Machine-learning estimates, not calculations

{"formula": "monoclinic HfO2", "sg": "P21/c", "case": "P_O-Y_Hf pair", "xc": "ML-estimated HSE06", "remark": "shallow levels aren't counted", "transition level above valence band (0/-2) [eV]": 2.81}
{"formula": "SiC", "sg": "P63mc", "case": "Sr_Si bound to a nearest-neighbour Si vacancy carrying total charge 0, 4H", "xc": "ML-predicted HSE06", "migration enthalpy [eV]": 5.19}
{"formula": "α-quartz SiO2", "case": "Hf_Si-Nb_Si complex", "xc": "ML-HSE06", "energy released by the reaction Hf_Si(0) + Nb_Si(-1) → Hf_Si–Nb_Si(-1) [eV]": 0.64}
{"formula": "β-Ga2O3", "case": "extra Cr atom between lattice sites with substitutional W on the Ga site as its nearest neighbour", "xc": "ML-predicted HSE06", "reaction energy gain for W_Ga(0) + Cr_i(0) → W_Ga–Cr_i(0) [eV]": 0.65}
{"formula": "Al2O3", "sg": "C2/m", "case": "Te on the O site paired with a O vacancy carrying total charge +2, θ-phase", "xc": "ML-estimated r2SCAN", "energy barrier for diffusion (excluding formation) [eV]": 3.07}
{"formula": "monoclinic ZrO2", "case": "F at an interstitial site with Na at a site normally held by Zr as its nearest neighbour", "xc": "ML-predicted HSE06", "energy lowering upon pairing, Na_Zr(-1) + F_i(-1) → Na_Zr–F_i(-2) [eV]": 1.53}
{"formula": "HfZrO4", "sg": "Pc", "case": "Mn on the Hf sublattice paired with the Na_i defect at nearest-neighbour distance, an ordered alloy", "xc": "estimated HSE06", "association energy for Mn_Hf(-1) + Na_i(+1) → Mn_Hf–Na_i(0) [eV]": 0.62}
{"formula": "β-Si3N4", "sg": "P63/m", "case": "complex of a C_N substitution and interstitial Li", "xc": "surrogate HSE06", "reaction energy gain for C_N(-1) + Li_i(+1) → C_N–Li_i(0) [eV]": 1.08}
{"formula": "wurtzite AlN", "case": "Be on Al's site next to interstitial Cl", "xc": "estimated HSE06", "binding energy when E_F lies at the valence band's top [eV]": 1.27}
{"formula": "hexagonal La2O3", "sg": "P-3m1", "case": "Ge_La-Ni_i complex", "xc": "ML-estimated HSE06", "remark": "shallow levels aren't counted", "thermodynamic charge transition level (+1/-1) from the valence band [eV]": 3.4}
{"formula": "CaF2", "sg": "Fm-3m", "case": "In in interstitial configuration with charge +3, fluorite-type", "xc": "estimated r2SCAN", "diffusion barrier [eV]": 2.33}
{"formula": "2H-MoS2", "sg": "P63/mmc", "case": "nearest-neighbour configuration of Zr substituting for Mo and N occupying one S site", "xc": "ML-predicted HSE06", "binding energy (positive if they attract) (between neutral defects) [eV]": 0.62}
{"formula": "zinc-blende GaSb", "case": "single Sb vacancy immediately neighbouring Zr on the Ga sublattice", "xc": "ML-HSE06", "binding energy at E_F = the valence band's top [eV]": 0.27}
{"formula": "zinc-blende GaP", "sg": "F-43m", "case": "complex of an In atom occupying a Ga site and substitutional Li on the Ga sublattice", "xc": "ML-HSE06", "complex binding energy with E_F at the valence band's top [eV]": 0.1}
{"formula": "tetragonal rutile SnO2", "case": "Ti at a site normally held by Sn next to C substituting for Sn", "xc": "ML-predicted HSE06", "remark": "shallow levels aren't counted", "E(+2/+1) − E_VBM [eV]": 0.36}
{"formula": "quartz-type GeO2", "case": "F substituting for O next to Mg at a Ge site", "xc": "ML-HSE06", "remark": "shallow levels aren't counted", "ε(+2/+1) − E_V [eV]": 0.28}